Machine-learning estimates, not calculations

Within ML-r²SCAN+rVV10, Fm-3m Pb(111) on R-3m Sb(0001) is found to have a work of separation (WoS) of 0.5 J/m².

Pt(001) on CaF2(111) (fluorite structure) was studied in ML-r²SCAN+rVV10 (remark: this method failed a lab check: a work of adhesion's change between two substrates), where its interfacial cleavage energy equals 0.5 J/m².

Fm3̄m NbN (100) deposited on P4₂/n Zr₃Ge (100) was studied in ML-r²SCAN+rVV10, where its work of separation (WoS) equals 2.7 J/m².

I4̄2d AgGaSe₂ (101) deposited on P2₁3 FeSi (110) was studied in ML-r²SCAN+rVV10, where its work of separation (WoS) equals 1.6 J/m².

Within ML-r²SCAN+rVV10, P-62m TaN(10-10) on C2/m MnPS3(001) (remark: this method failed a lab check: work of separation) is found to have a work of separation (WoS) of 1.8 J/m².

Within ML-r²SCAN+rVV10, Pm3̄m LaMg (110) deposited on R3̄m Bi (0001) is found to have a work of separation (WoS) of 1.2 J/m².

Within ML-r²SCAN+rVV10, Imma BaAg₂ (011) deposited on C2/m Hf₂Te (001) is found to have a work of separation (WoS) of 1 J/m².

Fm-3m Cu(111) on F-43m NdPdBi(110) was studied in ML-r²SCAN+rVV10 (remark: this method failed a lab check: work of separation), where its work of separation (WoS) equals 2.1 J/m².